Machine-learning estimates, not calculations

trigonal SiO₂(011̄1) on a MgV₂O₆(001) substrate | ML-predicted r²SCAN+rVV10 | work of separation per unit area: 1.61 J/m2
P4/mmm FePd(101) on Cmcm TlI(010) | ML-predicted r²SCAN+rVV10 (remark: this method failed a lab check: work of separation) | work of separation per unit area: 0.85 J/m2
P63/mmc Ti2InN(10-10) on P42/mnm IrO2(100) | ML-predicted r²SCAN+rVV10 | work of separation per unit area: 4.01 J/m2
MoP(101̄0) on a Cu₂CdSiSe₄(010) substrate | ML-predicted r²SCAN+rVV10 (remark: this method failed a lab check: work of separation) | work of separation per unit area: 0.78 J/m2
P63/mmc Tm(10-11) on P6/mmm YCu5(10-10) | ML-predicted r²SCAN+rVV10 | work of separation per unit area: 2.98 J/m2
Ni₅Ge₃(100) on a KCl(110) substrate | ML-predicted r²SCAN+rVV10 (remark: this method failed a lab check: work of separation) | work of separation per unit area: 0.57 J/m2
Ac(111) on a SmRh(110) substrate | ML-predicted r²SCAN+rVV10 | work of separation per unit area: 2.2 J/m2
YPd₃(110) on a rhombohedral BaTiO₃(112̄0) substrate | ML-predicted r²SCAN+rVV10 (remark: this method failed a lab check: work of separation) | work of separation per unit area: 2.02 J/m2
Zr(101̄1) on a Rb₂Se(111) substrate | ML-predicted r²SCAN+rVV10 (remark: this method failed a lab check: work of separation) | work of separation per unit area: 0.64 J/m2
TiS₃(001) on a ZnSe(110) substrate | ML-predicted r²SCAN+rVV10 | work of separation per unit area: 0.23 J/m2
Pm-3m YZn(100) on Fm-3m Pb(100) | ML-predicted r²SCAN+rVV10 | work of separation per unit area: 2.18 J/m2
BiInO₃(100) on a MgGeAs₂(110) substrate | ML-predicted r²SCAN+rVV10 | work of separation per unit area: 1.39 J/m2